# Neural-network predictions for known or invented materials (not simulated directly)

1. RuLiP [P4/nmm, no. 129]: ML-r2SCAN 400–700 nm absorption cross section per volume of a sphere in water in the small-particle limit 14.4 μm²/μm³
2. Pt$_4$IrAu$_5$ [P4/mmm, no. 123]: ML-r2SCAN 400–700 nm absorption cross section per volume of a sphere in water in the small-particle limit 16.4 μm²/μm³